Estimates, from a fitted model

ML-estimated mean atomic volume [Å³]:
Na3Sr3InP4 [P63mc]: 26.2
C₉K₄Ag₃BrO: 22.0
Y₂Si₃C₂: 15.94
HgP₈H₁₆C₄S₁₄N₂: 16.21
CuW₄H₃C₂O: 10.02
BaHNb₃O₉: 13.01
H₄CBrO: 11.47